Surrogate-model predictions

Within ML-r2SCAN+rVV10, a film of Y₂C₃ (110) on ZnTe (110) (remark: this method failed a lab check: work of separation) is found to have a work of separation (WoS) of 1.44 J m-2.

Pm-3m ZrRh3(100) on I4/mcm TiSb2(101) was studied in ML-r2SCAN+rVV10, where its work of separation (WoS) equals 3.89 J m-2.

Within ML-r2SCAN+rVV10, a film of Pt₂Si (101) on Cu₃Au (111) is found to have a work of separation (WoS) of 2.7 J m-2.

a film of LaPb₃ (100) on KLaTe₂ (101̄4) was studied in ML-r2SCAN+rVV10 (remark: this method failed a lab check: work of separation), where its work of separation (WoS) equals 0.97 J m-2.

Within ML-r2SCAN+rVV10, a film of Tm (101̄1) on ilmenite-type CaSnO₃ (101̄4) (remark: this method failed a lab check: work of separation) is found to have a work of separation (WoS) of 3.69 J m-2.

a film of NaBr (110) on Ca₃WO₆ (001) was studied in ML-r2SCAN+rVV10, where its work of separation (WoS) equals 0.64 J m-2.

a film of Ti₂AlC (0001) on cubic GaN (111)A was studied in ML-r2SCAN+rVV10 (remark: this method failed a lab check: work of separation), where its work of separation (WoS) equals 5.27 J m-2.

Within ML-r2SCAN+rVV10, a film of HfIr₃ (100) on Lu (101̄0) is found to have a work of separation (WoS) of 5.76 J m-2.

Within ML-r2SCAN+rVV10, a film of A15 W (100) on Pd (111) is found to have a work of separation (WoS) of 5.36 J m-2.

a film of hexagonal NbN (101̄0) on NdHg (110) was studied in ML-r2SCAN+rVV10, where its work of separation (WoS) equals 2.23 J m-2.

a film of Co₂FeAl (111) on Fe₃Al₂Si₄ (010) was studied in ML-r2SCAN+rVV10, where its work of separation (WoS) equals 4.66 J m-2.

Within ML-r2SCAN+rVV10, a film of Ca₄Sb₂O (001) on Ag₂O (100) is found to have a work of separation (WoS) of 2.24 J m-2.

Within ML-r2SCAN+rVV10, a film of CsN₃ (100) on CaSe (100) is found to have a work of separation (WoS) of 0.51 J m-2.

a film of TiGe₂ (111) on CaGa₂As₂ (101̄4) was studied in ML-r2SCAN+rVV10 (remark: this method failed a lab check: work of separation), where its work of separation (WoS) equals 0.87 J m-2.

Within ML-r2SCAN+rVV10, a film of LaPt₂ (111) on PrMg (110) is found to have a work of separation (WoS) of 2.16 J m-2.

Pd(001) on Sr-ended SrHfO3(010) (orthorhombic perovskite structure) was studied in ML-r2SCAN+rVV10 (remark: this method failed a lab check: a work of adhesion's change between two substrates), where its interfacial cleavage energy equals 1.28 J m-2.